Neural-network predictions for known or invented materials

With ML-r2SCAN+rVV10 with HSE06 band edges, we obtain for single-layer GeSe in contact with Bi(0001) (remark: this method failed a lab check) an n-SBH of 0.96 eV.
With ML-r2SCAN+rVV10 with HSE06 band edges, we obtain for single-layer WSi2N4 in contact with Ru(10-10) (remark: this method failed a lab check) an n-SBH of 0.64 eV.
With ML-r2SCAN+rVV10 with HSE06 band edges, we obtain for single-layer SnS in contact with RuO2(110) (remark: this method failed a lab check) an n-SBH of 1.25 eV.
With ML-r2SCAN+rVV10 with HSE06 band edges, we obtain for single-layer Sb2Te3 in contact with RuAl(110) (remark: this method failed a lab check) an n-SBH of -0.14 eV.